Values estimated by a neural network (not simulated directly):

Calculations on monolayer MoTe₂ supported on Pd(110) with ML-r2SCAN+rVV10 with HSE06 band edges (remark: this method failed a lab check) yield a Φ_Bn of 0.9 eV. Calculations on monolayer MoSi₂N₄ supported on PtTe with ML-r2SCAN+rVV10 with HSE06 band edges (remark: this method failed a lab check) yield a Φ_Bn of 1.1 eV. Calculations on monolayer WSe2 on Pt3Sn(111) with ML-r2SCAN+rVV10 with HSE06 band edges (remark: this method failed a lab check) yield a Φ_Bn of 1.0 eV. With ML-r2SCAN+rVV10 with HSE06 band edges, we obtain for monolayer SnS supported on IrTe₂ (remark: this method failed a lab check) a Φ_Bn of 1.5 eV.